# A fitted model's guesses for possibly hypothetical materials (not calculations)

We ran ML-DFT-r2SCAN on ScTaO4 in I41md and found that its electronic permittivity is 4.8.
When the interface between Pd3Ba and a-ZrO2, with 7 interfacial O atoms per nm² is calculated with ML-DFT-r2SCAN (remark: a learned potential made the glass; this method failed a lab check), the effective work function is 4.8 eV.
When MnAlSi8Ru10 in P4/mmm is calculated with ML-DFT-r2SCAN, the predicted band gap is 0.0 eV.
When TlMg4In7S16 in P31m, trigonal is calculated with ML-DFT-r2SCAN, the electron effective mass is 0.23 m_e.
We ran ML-DFT-r2SCAN on B dissolved in Al at 650 K and found that its free energy of segregation to grain boundaries is -0.8 eV.
We ran ML-DFT-r2SCAN on IrNi4In in F-43m, cubic and found that its resistivity at 300 K is 22 μΩ cm.
We ran ML-DFT-r2SCAN on a-Mg–Ta–O (45 at.% Mg, 2.9 at.% Ta and 52.2 at.% O) (remark: a learned potential made the glass) and found that its predicted gap with tail states is 3.5 eV.
We ran ML-r²SCAN+rVV10 on Tc4Se3S2O3 in P222 (remark: without LO-TO splitting) and found that its highest zone-center phonon is 664 cm-1.